{"compound": "amorphous Al2O3/Mn3Mg interface", "method": "ML-r²SCAN", "remark": "a learned potential made the glass; this method failed a lab check", "effective work function [eV]": 3.46}
{"compound": "amorphous HfSiO4/NbTa interface, with 7 O/nm² at the interface", "method": "ML-r²SCAN", "remark": "a learned potential made the glass; this method failed a lab check", "effective work function [eV]": 4.46}